Estimates, from a fitted model

Each compound, then its ML-estimated total thermal conductivity [W/(m K)]
Ca3Mn0.27Ru1.73O7 | 3.28
NaGa(SO4)2 | 3.00
NaHfAgTe3 | 0.55
Cd1 Eu4 Ga2 Ge2 Se12 | 0.92
Ag1 S2 Tl3 (P21/c, monoclinic) | 0.453
Ni1 Rh1 Sb1 | 24.3
Cd2N | 8.9
Ag1 Na1 S1 | 0.92
Yb3Fe5O12 (Ia-3d) | 5.3
Pr2CdS4 | 1.59
Eu1 Ge2 Mg3 | 2.83
O2 Rb1 Sb1 | 1.55
HgTe0.94S0.06 | 0.94
YGaPd | 14.5
Ba0.38La0.001F2.62 | 1.12
Ga14 Pb2 S29 Si3 | 1.00
Al4 Mo7 Nb1 Sr2 | 11.9
Ba2 Bi1 H6 | 2.25
Gd1 K1 O8 S2 | 2.64
Ga0.9Yb1.1Ge2O7 | 4.04
Mg1 S3 Zr1 | 2.25
NdN5O14 | 1.56
Cl4 Cs2 I2 Pt1 | 0.56
Bi1 Na1 O1 S1 | 1.20
Zr1.0304P0.0896Ir0.98Sb0.9 | 6.9
Ag1 K3 Te2 (P21/c, monoclinic) | 0.96
Ca1.008Mg0.984Fe0.005Mn0.003C1.7Re0.3O6 | 4.08
Ga1 H5 O4 | 3.51
Ca1 Ga4 Se7 (Pc, monoclinic) | 0.83
Pb0.87Ge0.13Se (Fm-3m, cubic) | 1.07
Al3 Sb1 Se3 | 2.07
Cl5 Cs3 Ge1 | 0.393